Calculated results with some random noise added

Crystal, Space group, Case, Method, Remark, Result
"hafnon, HfSiO4", -, one Ti atom in place of a host Hf atom and a single La atom replacing Hf on neighbouring sites, approximate HSE06, -, transition level above valence band (-2/-3) 6.54 eV
β-Ga2O3, -, Ge on Ga's site next to interstitial O, approximate HSE06, -, (+1/-1) level measured from the valence band maximum 2.46 eV
monoclinic HfO2, -, nearest-neighbor pair of tungsten at a hafnium site and carbon at an oxygen site, approximate HSE06, the host may rearrange around C_O–W_Hf(+4); C_O–W_Hf can rearrange into a lower defect, ε(+4/+2) referenced to the valence band edge 2.35 eV
diamond-cubic Ge, Fd-3m, V_Ge-Li_i pair, approximate HSE06, the atom fills the vacancy, -1/-2 level relative to the VBM 0.6 eV
bulk 2H-WS2, -, Cl_S-Mo_W complex, approximate HSE06, at or just beyond a band edge in HSE06, location of ε(0/-1) above the valence band edge 1.64 eV
α-Al2O3, -, Ge_Al substitutional defect and Mg on the Al sublattice on neighbouring sites, approximate HSE06, -, transition level above valence band (+1/0) -0.31 eV
orthorhombic Si2N2O, -, H_i-H_i pair, approximate HSE06, the host may rearrange around H_i–H_i(-2), location of ε(0/-2) above the valence band edge 5.71 eV
monoclinic ZrO2, -, Al in place of one Zr atom paired with a Hf atom occupying a Zr site, approximate HSE06, -, position of the 0/-1 level above the VBM 0.86 eV